cubic Ca<sub>3</sub>SnO(110)/cubic CoAl<sub>2</sub>O<sub>4</sub>(100) stack / ML-r²SCAN+rVV10 (remark: this method failed a lab check) / work of separation 2.33 J/m²
cubic ScSb(100)/orthorhombic NiGe(101) stack / ML-r²SCAN+rVV10 (remark: this method failed a lab check) / work of separation 1.75 J/m²